formula	space group	system	functional	mean tensile surface stress (τ11 + τ22)/2 [N/m]
Dy1 N1 Te1	P4/nmm, no. 129	(201)-oriented surface	ML-DFT (r2SCAN)	1.1
C3 Co2 Gd2	C2/m, no. 12	(10-1)-oriented surface	ML-DFT (r2SCAN)	1.3
Ba3 Dy2 O7	I4/mmm, no. 139	(001)-oriented surface	ML-DFT (r2SCAN)	0.7
neptunium monotelluride	P6_3/mmc, no. 194	(20-23)-oriented surface	ML-DFT (r2SCAN)	0.5
Ca1 Nb5 Pt2	P-1, no. 2	(010)-oriented surface	ML-DFT (r2SCAN)	1.6
Ir1 Mg1 O3	P6_322, no. 182	(0001)-oriented surface	ML-DFT (r2SCAN)	-1.7
As2SnTe	I-42d	(110) surface	ML-r²SCAN+rVV10	0.4
Co1 Cu1 Mn2 O8	P2_1/m, no. 11	(10-1)-oriented surface	ML-DFT (r2SCAN)	1.3